{"compound": "K3CaAs2O6F2", "space_group": "P-3m1", "method": "ML-r2SCAN", "Fröhlich coupling constant α for holes": 12}
{"compound": "CsSrTaVS5", "space_group": "P-1", "method": "ML-r2SCAN+rVV10", "ΔE to next VB (same spin) [eV]": 0.06}